Estimates, from a fitted model

# ML-estimated Debye temperature [K]; ML-estimated coefficient of linear thermal expansion [ppm/°C]; ML-estimated formation enthalpy [eV/atom]
Cs3C3Se10: 122, 35, -0.36
TlZn2InSe4: 188, 9, -0.68
AlC5H4Sb: 224, 23, 0.17
TbPtAl: 233, 12, -1.15
SnSiO4: 571, 4.7, -2.50
Si6Mn5: 677, 11, -0.31
TbAu2Pb: 142, 17, -0.66
Tm3Pt4Sn4: 246, 11, -1.05
F2: 157, 44, -0.22
Y7Se10: 247, 10, -2.15
TaMnS2: 302, 11, -1.04
LaTlCu0.75Pd0.25: 184, 16, -0.45
YbNiB2: 411, 10, -0.52
P4Re2S8: 202, 14, -0.42
Ni4Sb5.32Sn6.68: 253, 14, -0.23
Cd3MnN: 246, 15, -0.01